ML-RPBE gives Y6CaO6N2(111) in Fm-3m, #225 an O adsorption energy (RPBE) of -2.00 eV.